BeHCl3 in P2_1/m, #11
functional: ML-r²SCAN+rVV10
incompressibility: 11.3 GPa